## CoSi2 on AlAs(001)
ML-r²SCAN results
interfacial energy: 1.7 J/m^2

## MnSi on β-Ga2O3(100)
ML-r²SCAN results
interfacial energy: 2.0 J/m^2

## Ta3B4/ZnS(001)
ML-r²SCAN results
interfacial energy: 1.5 J/m^2

## LaPd5/AlGaN2(0001)
ML-r²SCAN results
interfacial energy: 1.0 J/m^2

## Y5Sn3 on CdTe(001)
ML-r²SCAN results
interfacial energy: -0.8 J/m^2

## NbC/Ga2AsP(110)
ML-r²SCAN results
interfacial energy: 0.7 J/m^2

## BeCu/c-BN(110)
ML-r²SCAN results
interfacial energy: 3.4 J/m^2

## Pd3B/AlGaN2(000-1)
ML-r²SCAN results
interfacial energy: 1.8 J/m^2

## WNi4/AlP(001)
ML-r²SCAN results
interfacial energy: 0.7 J/m^2

## MoRh3/6H-SiC(0001)
ML-r²SCAN results
interfacial energy: 0.2 J/m^2

## NbGa3/InAlP2(001)
ML-r²SCAN results
interfacial energy: 0.9 J/m^2

## PtSn4/diamond(100)
ML-r²SCAN results
interfacial energy: 4.3 J/m^2

## Yb3Si5/CdSe(0001)
ML-r²SCAN results
interfacial energy: -0.7 J/m^2

## NiAs/GaN(000-1)
ML-r²SCAN results
interfacial energy: 1.6 J/m^2

## Zr2Pd/Ge(111)
ML-r²SCAN results
interfacial energy: -0.5 J/m^2

## Rh2Ge on ZnO(000-1)
ML-r²SCAN results
interfacial energy: 1.5 J/m^2

## NbCrN/SiGe(100)
ML-r²SCAN results
interfacial energy: 0.7 J/m^2

## PtSn on ZnS(110)
ML-r²SCAN results
interfacial energy: 1.2 J/m^2

## TaNi2Ga/F-terminated diamond(100)
ML-r²SCAN results
interfacial energy: -2.3 J/m^2

## ErH2/AlGaSb2(001)
ML-r²SCAN results
interfacial energy: 0.3 J/m^2

## TaIr3 on AlN(10-10)
ML-r²SCAN results
interfacial energy: 2.9 J/m^2

## VSi2/c-BN(001)
ML-r²SCAN results
interfacial energy: 4.2 J/m^2

## Tm/AlSb(110)
ML-r²SCAN results
interfacial energy: -1.5 J/m^2

## Lu5Si3/Si(100), with segregated Zn
ML-r²SCAN results
interfacial energy: 0.8 J/m^2